# Predictions of a model fitted to DFT for materials that may not exist (not calculations)

[ML-r2SCAN meta-GGA] CaHf(BO3)2 [No. 148]: cell volume per atom = 11.3 Å³ per atom
[ML-r2SCAN meta-GGA] SrPdS3 [No. 63]: cell volume per atom = 21.1 Å³ per atom
[ML-r2SCAN meta-GGA] Sr3Mg3Ge8Sb16 [No. 139]: cell volume per atom = 29.9 Å³ per atom
[ML-r2SCAN meta-GGA] WCrFeSb [No. 216]: cell volume per atom = 14.6 Å³ per atom
[ML-r²SCAN+rVV10] RbVCl6 [No. 15]: cell volume per atom = 25.0 Å³ per atom
[ML-r²SCAN+rVV10] In2AlO4 [P63/mmc]: cell volume per atom = 12.7 Å³ per atom
[ML-r2SCAN meta-GGA] Sc4GeP2S [No. 10]: cell volume per atom = 19.1 Å³ per atom
[ML-r2SCAN meta-GGA] Sc7Al24Co8Rh [No. 62]: cell volume per atom = 15.4 Å³ per atom